Surrogate-model predictions

[ML-HSE06] 4H-SiC (P63mc), Ge on C's site next to Mg on Si's site: association energy (neutral pair from neutral constituents, energy cost of separating the pair) = 1.12 eV